# Estimates from a network trained on simulations for real and hypothetical materials (not simulated directly)

ML-r2SCAN meta-GGA run on Ir2Zn2Sn (space group P-3m1) finished: Debye temperature = 252 K